Estimates, from a fitted model

# ML-estimated band gap [electron-volts]; ML-estimated thermal conductivity κ [W/(m K)]; ML-estimated Debye characteristic temperature [K]; ML-estimated zero-frequency dielectric constant; ML-estimated fusion temperature [kelvin]
Ba2As1.98P0.02Se5 = 1.49 0.64 187 17.7 1043
Tl2Zn0.1Cd0.9Sn3S8 = 1.99 0.64 192 21.2 937
monoclinic Ca2ZnAsN (No. 11) = 1.40 2.98 371 17.7 1545
monoclinic Ca1.4Eu0.001Mg0.599Si2O6 (No. 15) = 7.72 3.71 648 8.0 1678
CoFeClO2 = 2.14 5.8 318 10.6 1284
Sn4I6O = 1.79 0.468 119 25.1 618
InSe0.4S0.6 = 1.61 2.97 190 13.5 1089
cubic Cs2SiIBr5 (No. 225) = 3.04 0.354 111 6.2 743
Rb0.97Pd0.03MnSb = 0.82 2.73 176 12.7 1118
Nb2Tl3AsSe11 = 1.18 0.58 153 17.6 895
Cu2.079Tl0.021Zn1.02Ge0.77Si0.2Se4 = 1.48 2.02 267 11.7 1143
CsHo2Ag3Te2S3 = 1.85 0.58 191 14.1 1337
NaMgTa3Se2O13 = 4.17 1.64 354 19.9 1391
Hg0.84Cd0.16Se = 0.55 0.76 152 21.5 1037
Pb0.6972Hg0.2988S0.976I0.028 = 1.57 0.404 149 58 970
LaZn2As2 = 0.26 2.59 292 25.9 1531
La6NdScPd6O18 = 1.58 2.25 383 20.3 1817
HfTi0.5Si1.5S6 = 1.89 1.80 291 13.4 1315
RbLa9(Cd2Se9)2 = 2.08 1.00 205 17.2 1615
Ga1.42Sb0.58Se0.3 = 0.66 4.07 250 18.6 832
Cs2Ag2SnSe4 = 2.11 0.367 140 9.3 1025
Rb3.92Cs0.08Zr3Se15 = 1.82 0.84 176 12.4 1059
orthorhombic LaAlPt0.2Fe1.8O6 (No. 62) = 2.02 4.21 505 22.0 1789
OsSb0.96As0.04S = 1.06 8.7 375 23.7 1649
Na3SeClO4 (P4/nmm) = 5.07 1.77 311 5.7 951
tetragonal GeTe0.01S1.99 (No. 137) = 2.49 6.8 262 8.9 1036
Sm(InS2)3 = 1.11 1.04 270 21.9 1338
AgEr3Sb2Te2 = 0.44 1.02 198 17.8 1644
TbTa2NO5 = 2.55 2.35 435 41.1 2152
NaSrMg3As3 = 1.46 2.94 323 14.2 1508
Na2MnGe2O7 = 2.50 2.83 428 9.4 1255
Rb0.3K2.7N = 1.01 1.42 169 8.8 632